Machine-learning estimates, not calculations

| crystal | theory | remark | ideal work of separation (W_sep) [J/m²] |
|---|---|---|---|
| tetragonal Nb3B2(100)/orthorhombic Mo2C(111) | ML-estimated r²SCAN+rVV10 | - | 4.97 |
| cubic Co2MnSi(110)/β-K2SO4(100) | ML-estimated r²SCAN+rVV10 | this method failed a lab check: work of separation | 0.32 |